Compound	Functional	Remark	Electron barrier [eV]
Ga (010) on a PbF2 (111) substrate	ML-r2SCAN+rVV10 with HSE06 band edges	-	2.12
tetragonal TiAl (110)/monoclinic Sc2Si2O7 (010) stack	ML-r2SCAN+rVV10 with HSE06 band edges	this method failed a lab check	1.63